Machine-learning estimates, not calculations

Within estimated r2SCAN+rVV10, MgAu (100) [Pm-3m] on a Co (10-10) [P63/mmc] substrate is found to have an interface separation energy of 2.7 J/m².

K2PdCl6 (111) [Fm-3m] on a SrZn2P2 (0001) [P-3m1] substrate was studied in estimated r2SCAN+rVV10, where its interface separation energy equals 0.71 J/m².

SrO (100) [Fm-3m] on a Bi4Ge3O12 (100) [I-43d] substrate was studied in estimated r2SCAN+rVV10, where its interface separation energy equals 0.65 J/m².

Cu6Sn5 (110) [C2/c] on a MnPd (001) [P4/mmm] substrate was studied in estimated r2SCAN+rVV10, where its interface separation energy equals 2.78 J/m².

ThNi2 (10-10) [P6/mmm] on a Cu (111) [Fm-3m] substrate was studied in estimated r2SCAN+rVV10, where its interface separation energy equals 3.2 J/m².

Hf (0001) [P63/mmc] on a Pt3Si (10-1) [C2/m] substrate was studied in estimated r2SCAN+rVV10, where its interface separation energy equals 5.09 J/m².

Pnnm FeSe2(001) on I41/a CaZnF4(101) was studied in estimated r2SCAN+rVV10, where its interface separation energy equals 0.75 J/m².

I41md TaAs(101) on Immm K2PtS2(011) was studied in estimated r2SCAN+rVV10 (remark: this method failed a lab check: work of separation), where its interface separation energy equals 0.58 J/m².

Within estimated r2SCAN+rVV10, Cd (10-11) [P63/mmc] on a Pt (110) [Fm-3m] substrate is found to have an interface separation energy of 3.71 J/m².

Within estimated r2SCAN+rVV10, ThN (100) [Fm-3m] on a BaSnO3 (100) [Pm-3m] substrate (remark: this method failed a lab check: work of separation) is found to have an interface separation energy of 2.96 J/m².

Within estimated r2SCAN+rVV10, Ru2Si (100) [Pnma] on an Al (100) [Fm-3m] substrate is found to have an interface separation energy of 4.79 J/m².

Within estimated r2SCAN+rVV10, ZrS (001) [P4/nmm] on an AlInP2 (001) [P-4m2] [zincblende (100)] substrate (remark: this method failed a lab check: work of separation) is found to have an interface separation energy of 0.43 J/m².

NbB2 (10-11) [P6/mmm] on a MgPd (110) [Pm-3m] substrate was studied in estimated r2SCAN+rVV10, where its interface separation energy equals 2.76 J/m².

Au (110) [Fm-3m] on a Ba3V2O8 (0001) [R-3m] substrate was studied in estimated r2SCAN+rVV10 (remark: this method failed a lab check: work of separation), where its interface separation energy equals 0.52 J/m².

P63/mmc Pt2B(0001) on Pm-3m ScRh3(110) was studied in estimated r2SCAN+rVV10, where its interface separation energy equals 3.69 J/m².

Within estimated r2SCAN+rVV10, Fddd TiGe2(111) on P6/mmm NbB2(0001) is found to have an interface separation energy of 3.94 J/m².